The following values are all machine-learning estimates of the named functional's results, rather than calculations or measurements. Some random noise has been added.

Method: surrogate HSE06; property: binding energy (positive if they attract) (between neutral defects); structure: a vacant Zn site paired with a substitutional vanadium impurity at the In site in monoclinic InGaZnO₄ (IGZO) (P2/m, atomically ordered alloy); value: about 3.6 eV.
If you need the binding energy (positive if they attract) (between neutral defects) for the aluminum interstitial next to a substitutional scandium impurity at the titanium site (Al_i–Sc_Ti) in antiferrodistortive strontium titanium oxide, surrogate HSE06 gives 3.9 eV.
As for La(001) deposited over 2.1 atoms of F per square nanometre on B-terminated aluminium diboride-structured TiB2(0001) (remark: not checked against measurements), the work of separation (relaxed, with the impurity staying on whichever surface gives the lower energy) with surrogate r2SCAN comes out at 3.33 J m-2.
Surrogate HSE06 | the O self-interstitial neighboring interstitial Al (O_{i}–Al_{i}) in sinoite (Si2N2O) | E_bind for neutral defects (> 0 is attractive) | about 5.8 eV
[surrogate r2SCAN] The segregation energy (best interface site versus semiconductor bulk, negative values favour pile-up) for the S-on-Si substitution at an interface site in the RhGe (MnP type)/Si(001) stack (remark: an idealized interface) is -1.7 eV.
With the surrogate r2SCAN+rVV10 functional, the work of separation (relaxed separated slabs minus the joined interface, per unit area, with the impurity on its preferred side) for the interface between Nb(110) and ilmenite-structured MgTiO3(10-14) containing Mn at a coverage of 1.11 ML (remark: this method failed a lab check: a work of adhesion's change between two substrates) works out to about 2.15 J m-2.
When substitutional B on the Al site next to substitutional Si on the O site in alpha-alumina is treated with surrogate HSE06, the binding energy E_b for neutral pair from neutral constituents (positive if bound) is 2.61 eV.
What does surrogate HSE06 give for the binding energy Eb (neutral pair from neutral constituents, > 0 is attractive) of a N–S defect pair (N(O)–Sᵢ) in monoclinic ZrO₂ (P2₁/c, monoclinic)? 1.8 eV.
If you need the binding energy E$_b$ for neutral defects (positive if bound) for interstitial Cl next to interstitial N in Cu2O (Pn-3m), surrogate HSE06 gives 2.2 eV.
The surrogate HSE06 functional places the binding energy of the complex for neutral defects (isolated defects minus complex) for a defect pair of interstitial Au and interstitial Al in zincblende SZn at 2.5 eV.
According to surrogate r2SCAN, the interface segregation energy for the Sc0.6La0.4O1.5/Si(001) heterointerface hosting a single Zn interstitial (remark: an idealized interface; a learned potential made the glass) equals -2.78 eV.
We report the surrogate HSE06 E_bind for neutral pair from neutral constituents (energy released on pairing) for a Te–Te defect pair (TeN–TeN) in wurtzite aluminum nitride (P6_3mc) as -0.1 eV.
Property: binding energy (neutral pair from neutral constituents, energy released on pairing); system: As on Ge's site next to O on Ge's site in zinc-blende SiGe (F-43m, an ordered alloy); surrogate HSE06 value: 0.24 eV.
For Cr on Mo's site next to interstitial Pd in 2H-MoS2 (P63/mmc), the pairing energy for neutral defects (positive means attraction) at the surrogate HSE06 level of theory is 0.9 eV.
